Learned estimates of DFT results for known or invented materials (not first-principles results)

Ho2O2Se(0001)/triclinic HfZrO4(001) [baddeleyite (001)] interface
functional: ML-r²SCAN+rVV10 with HSE06 band edges
remark: 4f levels left out
valence offset (film less substrate): 2.30 eV